amorphous As24Ge15Se61
functional: ML-r²SCAN+D3
remark: a learned potential made the glass
formation energy per atom: -0.1 eV per atom

CuScS2 [No. 156], Mg atom occupying a Cu lattice site (Mg(Cu)), growth conditions most conducive to defect formation
functional: ML-r²SCAN with HSE06 band edges
remark: further charges may be stable
ΔH_f (E_F = E_VBM + E_g/2): 0.9 eV

Hf3Ti3Ge [Cm], Ti migration by the vacancy mechanism, path: the easiest
functional: ML-r²SCAN on a learned potential's paths
E_mig: 0.8 eV

MnRuSb2 [No. 58]
functional: ML-DFT-r2SCAN
incompressibility: 103 GPa

film of LaS on Cd2SeTe(001)
functional: ML-DFT-r2SCAN
interfacial energy γ: -0.4 J/m²

amorphous Al4S40Te56
functional: ML-r²SCAN+rVV10
remark: a learned potential made the glass
Young's modulus E: 18 GPa

WS2(0001) [P63/mmc] contacted by TiW(111) [Fd-3m] [bcc (111)]
functional: ML-r²SCAN+rVV10 with HSE06 band edges
remark: this method failed a lab check
electron injection barrier: 0.6 eV

YSc2Pd4Si4 [Immm]
functional: ML-DFT-r2SCAN
rigidity modulus: 78 GPa

Li-terminated LiAlO2(101) covered by Ag(001)
functional: ML-r²SCAN+rVV10 with HSE06 band edges
electron injection barrier: 2.9 eV

amorphous Sr58Ni26N10Ti6
functional: ML-DFT-r2SCAN
remark: a learned potential made the glass
formation energy per atom: -0.2 eV per atom

LuIn3Sb3As [No. 1], temperature: 300
functional: ML-r²SCAN+rVV10
directionally averaged lattice thermal conductivity κ_l at 300 K for a monoisotopic composition (Peierls–Boltzmann equation, r2SCAN): 3.2 W/(m·K)

TaCuSb2S2F10 [No. 11]
functional: ML-r²SCAN and r²SCAN+rVV10
static dielectric constant κ: 10

Al2SiTe [No. 122], Ge atom occupying an Al lattice site (Ge(Al))
functional: ML-r²SCAN+rVV10 with HSE06 band edges
remark: further charges may be stable
(+/0) CTL above the VBM: 1.3 eV

amorphous Bi38La37Te14W11 oxide
functional: ML-r²SCAN+rVV10
remark: a learned potential made the glass
formation energy per atom: -2.3 eV per atom

(0001) CaGaSnH surface [No. 156]
functional: ML-r²SCAN+rVV10
surface energy γ: 0.8 J/m²

NbIr3(111) [Pm-3m] on a 4H SiC(10-10) substrate
functional: ML-r²SCAN+rVV10
remark: this method failed a lab check
W_sep: 3.9 J/m²

BaCdCu4F12 [No. 1]
functional: ML-DFT-r2SCAN
estimated E_g: 1.5 eV

ScIn3 on Ga2AsSb(110)
functional: ML-DFT-r2SCAN
interfacial energy γ: 0.4 J/m²

Lu11S14 [No. 2]
functional: ML-DFT-r2SCAN
rigidity modulus: 49 GPa

Ba2TiGe6O12 [No. 11]
functional: ML-DFT-r2SCAN
ε_∞ (r2SCAN): 3.9

K0.5Na0.5Ta0.5Nb0.5O3/BaTiO3 on SrTiO3(001)
functional: an ML model of a dielectric-dependent hybrid + SOC
remark: this method failed a lab check
CBO (BaTiO3 − K0.5Na0.5Ta0.5Nb0.5O3): 0.1 eV

Y3In3Bi3BMo3O24 [No. 102]
functional: ML-DFT-r2SCAN
rigidity modulus: 61 GPa

baddeleyite-structured ZrO2(111) covered by Pt3Sn(111)
functional: ML-r²SCAN+rVV10
remark: this method failed a lab check
W_sep: 1.0 J/m²

monolayer Bi2Se3 on VTe2
functional: ML-r²SCAN+rVV10
rigid work of separation: 0.3 J/m²